Throughout this document, values are a machine-learned model's estimates of what the named functional would produce, not calculations or measurements. Some random noise has been added.

With the ML-DFT-HSE06 functional, the pair binding energy (neutral pair from neutral constituents, positive means attraction) for a complex of Cu-site vanadium and O-site P in Cu2O (Pn-3m, #224) works out to 0.7 eV.
The predicted complex binding energy (positive means attraction) for neutral defects for a substitutional niobium impurity at the aluminum site next to gold in an interstitial position in θ-aluminum(III) oxide (C2/m), using ML-DFT-HSE06, is 2.9 eV.
In this work, the E_bind (positive means attraction) for neutral pair from neutral constituents for a vacancy–Ba defect pair (VTe–BaCd) in cubic cadmium telluride at the ML-DFT-HSE06 level is 1.0 eV.
ML-DFT-HSE06 puts the pair dissociation energy (energy needed to split the neutral pair into isolated neutral defects) for a single N atom replacing Se next to an adsorbed Cr atom in 1L-MoSe2 at 1.5 eV.
Within ML-DFT-HSE06, the Eb for neutral defects (energy released on pairing) for an As vacancy adjacent to interstitial Pt in cubic gallium(III) arsenide comes to 4.0 eV.
We report the ML-DFT-HSE06 binding energy (positive if they attract) (between neutral defects) for Mn on Si's site next to P on Si's site in 4H-SiC (P63mc) as about 2.95 eV.
We consider the complex formed by a Cu monovacancy and substitutional Ag on the Cu site in cuprite Cu₂O, for which the ML-DFT-HSE06 binding energy of the complex (neutral defects, isolated defects minus complex) is -0.19 eV.
Question: For a defect pair of substitutional nitrogen on the oxygen site and a fluorine interstitial defect in ordered Hf0.5Zr0.5O2 (Pc, monoclinic, atomically ordered alloy), what is the E_bind (isolated defects minus complex) for neutral pair from neutral constituents in ML-DFT-HSE06? Answer: 0.4 eV.
ML-DFT-HSE06 | the (Cu_Zr + C_O) complex in HfO4Zr (Pc, #7, an ordered alloy) | pair binding energy for neutral defects (positive = bound) | 3.46 eV
This section concerns the C(O)–V(O) pair in cubic Sc2O3, whose pair binding energy for neutral pair from neutral constituents (positive if bound) in ML-DFT-HSE06 is 2.80 eV.
Checked the ML-DFT-HSE06 binding energy (positive if they attract) (between neutral defects) for interstitial F next to interstitial Pt in α-quartz SiO2 (P3221) and got about 5.31 eV.
The binding energy (positive if they attract) (between neutral defects) for As on O's site next to Sn on La's site in hexagonal La2O3 (P-3m1), according to ML-DFT-HSE06, is 3.7 eV.
The ML-DFT-HSE06 result for the neutral-pair binding energy (positive when the pair is more stable than its separate neutral parts) of 1L-WS2 with the Nb-on-W substitution sitting right next to B at a site normally held by W is 0.7 eV.
The ML-DFT-HSE06 data give the binding energy (positive if they attract) (between neutral defects) for zirconium at an interstitial site paired with copper at an interstitial site in tetragonal germanium dioxide as 0.5 eV.
Result for the Mn_Al-Moᵢ associate in AlN (aluminum nitride), ML-DFT-HSE06 level, association energy (neutral defects, energy released on pairing): 2.1 eV.
Property: complex binding energy (sum of the two neutral formation energies minus that of the neutral pair); system: Au occupying one W site immediately neighbouring one W atom adsorbed on the sheet in 1L-WSe2; ML-DFT-HSE06 value: 4.1 eV.
